Machine-learning estimates for possibly hypothetical materials:

[ML-r²SCAN] Ir₄LaCa₂Ge₃ [#115]: imaginary part of the interband dielectric function at 1.5 eV = 20.4